Machine-learning estimates, not calculations

Within surrogate r2SCAN+rVV10, AgCu2PS4(010) with a TaIrTe4(001) overlayer (remark: this method failed a lab check: work of separation) is found to have a work of separation of 0.37 J m-2.
UO3(100) with a SnO(001) overlayer was studied in surrogate r2SCAN+rVV10, where its work of separation equals 0.59 J m-2.
Within surrogate r2SCAN+rVV10, Si(100) with an Ir(110) overlayer (remark: this method failed a lab check: work of separation) is found to have a work of separation of 4.98 J m-2.
Within surrogate r2SCAN+rVV10, ScGe(001) with a Ti3SiC2(0001) overlayer is found to have a work of separation of 3.06 J m-2.
C2/m TaAs2(10-1) on Fm-3m TaC(100) was studied in surrogate r2SCAN+rVV10, where its work of separation equals 1.09 J m-2.
Within surrogate r2SCAN+rVV10, In(001) with a WSi2(110) overlayer is found to have a work of separation of 1.84 J m-2.
TbTe(100) with an Y5Ge3(10-10) overlayer was studied in surrogate r2SCAN+rVV10, where its work of separation equals 1.45 J m-2.
Ag3Sn(100) with a Ta2N(0001) overlayer was studied in surrogate r2SCAN+rVV10, where its work of separation equals 3.46 J m-2.
P63/mmc Os(0001) on Pm-3m ThRh3(110) was studied in surrogate r2SCAN+rVV10, where its work of separation equals 4.67 J m-2.
Within surrogate r2SCAN+rVV10, Ti2GaC(0001) with a Fe4N(100) overlayer is found to have a work of separation of 4.79 J m-2.
Fm-3m Cu(100) on I-42d CuAlS2(110) was studied in surrogate r2SCAN+rVV10 (remark: this method failed a lab check: work of separation), where its work of separation equals 1.31 J m-2.
Within surrogate r2SCAN+rVV10, Sb2Te(0001) with a V2AlC(0001) overlayer is found to have a work of separation of 2.14 J m-2.
Pm-3m HoTl(100) on F-43m GaAs(100) was studied in surrogate r2SCAN+rVV10 (remark: this method failed a lab check: work of separation), where its work of separation equals 2.97 J m-2.
hexagonal La(0001) with a Pt3Si(11-1) overlayer was studied in surrogate r2SCAN+rVV10, where its work of separation equals 3.84 J m-2.
AlGaN2(010) [wurtzite (10-10)] with a Sr2Si(100) overlayer was studied in surrogate r2SCAN+rVV10, where its work of separation equals 1.58 J m-2.
Within surrogate r2SCAN+rVV10, TiCoSb(110) with a TiPtGe(110) overlayer is found to have a work of separation of 4.51 J m-2.
Within surrogate r2SCAN+rVV10, MgGeN2(010) with a Ca3BN3(110) overlayer is found to have a work of separation of 1.5 J m-2.
LiCoO2(10-14) with a Pb2ZrTiO6(110) [perovskite (100)] overlayer was studied in surrogate r2SCAN+rVV10, where its work of separation equals 2.29 J m-2.
SrSe(100) with an YP(100) overlayer was studied in surrogate r2SCAN+rVV10 (remark: this method failed a lab check: work of separation), where its work of separation equals 0.47 J m-2.
Ni2In3(0001) with a NiS(11-20) overlayer was studied in surrogate r2SCAN+rVV10, where its work of separation equals 1.63 J m-2.
Within surrogate r2SCAN+rVV10, ZnSe(110) with a TiSb2(101) overlayer (remark: this method failed a lab check: work of separation) is found to have a work of separation of 0.7 J m-2.
Within surrogate r2SCAN+rVV10, Ir(100) with a Mo3Ga(100) overlayer is found to have a work of separation of 5.38 J m-2.
α-W(110) with a Cu3Al(001) overlayer was studied in surrogate r2SCAN+rVV10, where its work of separation equals 4 J m-2.
Within surrogate r2SCAN+rVV10, TaAs(101) with an Ir(100) overlayer is found to have a work of separation of 4.97 J m-2.
P6/mmm YGa2(10-11) on P-3m1 Ge2As2Te5(0001) was studied in surrogate r2SCAN+rVV10 (remark: this method failed a lab check: work of separation), where its work of separation equals 0.84 J m-2.
Within surrogate r2SCAN+rVV10, BaAg5(10-10) with a TaO2(110) overlayer is found to have a work of separation of 1.26 J m-2.
Within surrogate r2SCAN+rVV10, ZnSe(110) with a PbClF(001) overlayer is found to have a work of separation of 0.23 J m-2.